# Predictions of a model fitted to DFT for real and hypothetical materials

ML-r²SCAN+rVV10 run on (001)-oriented InGa8Sn2As3Se17 surface (P-1), from the bulk band edges finished: ionization energy = 5.29 eV